| Compound | Space group | Case | Method | Result |
|---|---|---|---|---|
| In8Se7S5 | Imm2 | temperature: 300 | ML-r²SCAN+rVV10 | mean κ_lat at room temperature with no phonon–isotope scattering (r2SCAN phonon BTE) 1.95 W/m·K |
| Li9V21O40 | I-4 | at 300 K | ML-r²SCAN+U | isotopically pure κph 8.7 W/m·K |